Surrogate-model predictions

Crystal & System & Method & Complex binding energy with E_F at mid-gap [eV] \\
\hline
polar orthorhombic HfO2 & Lu on Hf's site next to interstitial C & ML-estimated HSE06 & 0.99 \\